Estimates for ideal, clean interfaces

At the ML-r2SCAN+rVV10 level, Sr3BiN(110) with a K2PtS2(001) overlayer shows a work of separation of 0.97 J m⁻². According to ML-r2SCAN+rVV10, HfSiO4(110) with a PtGe(001) overlayer (remark: this method failed a lab check: work of separation) has a work of separation of 0.54 J m⁻². At the ML-r2SCAN+rVV10 level, Fm-3m CoSi2(110) on P4/mmm FeNi(101) shows a work of separation of 4.14 J m⁻². According to ML-r2SCAN+rVV10, TiC(100) with a ZrSi2(001) overlayer has a work of separation of 2.63 J m⁻². At the ML-r2SCAN+rVV10 level, TiW(110) [bcc (110)] with a PdSi(101) overlayer shows a work of separation of 3.63 J m⁻². At the ML-r2SCAN+rVV10 level, Al3Sc(111) on V2C(110) (ζ-Fe2N structure) (remark: this method has passed no lab check, and failed one on pairs that react) shows a work of separation of 3.27 J m⁻². According to ML-r2SCAN+rVV10, P6/mmm VB2(10-11) on Cmce FeSi2(110) (remark: this method failed a lab check: work of separation) has a work of separation of 3.03 J m⁻². At the ML-r2SCAN+rVV10 level, Fm-3m SrS(100) on Cmcm SnSe(111) shows a work of separation of 0.46 J m⁻².